Estimates for ideal, clean interfaces

titanium aluminum carbide 312 (0001) on top of Nb5N6(0001); estimated r²SCAN+rVV10; work of separation (WoS) 2.15 J m-2
titanium nitride (001) coating on B-terminated scandium diboride (11−21) (aluminium diboride type); estimated r²SCAN+rVV10 (remark: this method has passed no lab check, and failed one on pairs that react); interfacial cleavage energy 2.02 J m-2
Fm-3m Ca(111) on Fm-3m Ni(100); estimated r²SCAN+rVV10; work of separation (WoS) 2.79 J m-2
sodium iodide (100) on top of phosphorus(010); estimated r²SCAN+rVV10; work of separation (WoS) 0.27 J m-2
antimony trisulfide (100) on top of gadolinium tantalate (001); estimated r²SCAN+rVV10; work of separation (WoS) 0.37 J m-2
barium fluoride (110) on top of copper gallium diselenide (110); estimated r²SCAN+rVV10; work of separation (WoS) 0.41 J m-2
titanium(III) oxide (11-20) on top of hexagonal cobalt(0001); estimated r²SCAN+rVV10; work of separation (WoS) 2.6 J m-2
I41md NbP(103) on I4/mmm Tb2O2Te(101); estimated r²SCAN+rVV10 (remark: this method failed a lab check: work of separation); work of separation (WoS) 1.11 J m-2
titanium nitride (100) on top of NdGa2(10-12); estimated r²SCAN+rVV10; work of separation (WoS) 1.56 J m-2
cobalt monosilicide (100) on top of YNiBi(100); estimated r²SCAN+rVV10 (remark: this method failed a lab check: work of separation); work of separation (WoS) 2.81 J m-2
SrAg5(10-10) on top of nickel(111); estimated r²SCAN+rVV10; work of separation (WoS) 2.39 J m-2
Mo2GaC(0001) on top of holmium monotelluride (100); estimated r²SCAN+rVV10; work of separation (WoS) 2.47 J m-2